| Compound | Symmetry | Method | Refractive index at long wavelengths |
|---|---|---|---|
| HgPtBr<sub>6</sub> | C2/c, monoclinic | ML-r²SCAN+rVV10 shifted to the HSE06 gap | 2.43 |